Machine-learning estimates (not calculations)

ML-DFT (r2SCAN) run on rhombohedral CaCu2Sn3 (R-3c) finished: plasma frequency = 4.7 eV
ML-DFT (r2SCAN) run on In3AsS3 (Cm) finished: ion-clamped dielectric constant (r²SCAN) = 6.8
ML-DFT (r2SCAN) run on hexagonal Na5Se6 (P-62m) finished: bulk resistivity at room temperature = 60 uOhm cm
an ML model of the study of adsorption in HSE06+D4 (starting from r²SCAN+rVV10's structures) run on monoclinic CsRhI3(12-2) surface (P21/c) finished: CO adsorption energy (HSE06+D4) = -0.9 eV
ML-r²SCAN+rVV10 with HSE06 band edges run on monolayer MoTe2 on PtTe (remark: this method failed a lab check) finished: barrier height Φ_Bn = 1.0 eV
ML-DFT (r2SCAN) run on orthorhombic Sc6Pd5Bi (Immm) finished: formation energy per atom = -0.8 eV atom⁻¹
ML-r²SCAN+rVV10 with HSE06 band edges run on Fd-3m LaNi2(100) on F-43m VFeSb(110) (remark: this method failed a lab check) finished: barrier height Φ_Bn = 0.7 eV
an ML model of a dielectric-dependent hybrid + spin-orbit coupling run on β-Al0.5In0.5GaO3/β-(Al0.375Ga0.625)2O3 interface on a (001) β-In0.25Ga1.75O3 substrate (remark: this method failed a lab check) finished: hole barrier from β-Al0.5In0.5GaO3 into β-Al0.75Ga1.25O3 = 0.2 eV
ML-hybrid DFT (HSE06) run on Mg2CoNb2O8 (C2/c) finished: high-frequency dielectric constant = 4.2
ML-DFT (r2SCAN) run on Ti11Rh5 (I4/m) finished: incompressibility = 162 GPa
ML-DFT (r2SCAN) run on BaCo2P2 (I4/mmm), (001) surface finished: WF = 1.6 eV
ML-hybrid DFT (HSE06) run on ZrNiIrAl (F-43m), Sn on Al's site (remark: further charges may be stable) finished: (0/−1) acceptor level above the valence band = 0.7 eV